Estimates for ideal, clean interfaces

crystal	theory	remark	work of separation [J/m²]
W (100) [Im$\bar{3}$m]/Pd$_{13}$Te$_3$ (100) [Fd$\bar{3}$m]	ML-predicted r²SCAN+rVV10	-	5.42
ZrW$_2$ (111) [Fd$\bar{3}$m]/Nb (111) [Im$\bar{3}$m]	ML-predicted r²SCAN+rVV10	-	5.55
Mo (100) [Im$\bar{3}$m]/Dy$_2$O$_2$Te (101) [I4/mmm]	ML-predicted r²SCAN+rVV10	this method failed a lab check: work of separation	1.9
Nb$_3$Te$_4$ (10$\bar{1}$0) [P6$_3$/m]/Co (111) [Fm$\bar{3}$m]	ML-predicted r²SCAN+rVV10	-	1.86